Values estimated by a neural network for materials that may not exist (not first-principles results)

With ML-r2SCAN+rVV10 shifted to the HSE06 gap, we obtain for GeS in I4/m, tetragonal a refractive index at 589 nm (along c) of 3.38. With ML-r2SCAN+U, we obtain for Sr4MgO6 in R-3c, rhombohedral a strongest infrared line's intensity of 1381 km/mol. With ML-r2SCAN, we obtain for Ni3SnPPd in C2/m, monoclinic a Debye temperature of 340 K. With ML-r2SCAN, we obtain for La3Pd4Zn2 in C2/m, monoclinic a unscreened plasma energy of free electrons of 3.52 eV.